{"formula": "intermetallic In2Zr6Co3Ag", "sg": "No. 128", "xc": "ML-r²SCAN", "maximum integrated spin magnetization within an atomic sphere [Bohr magnetons]": 1.51}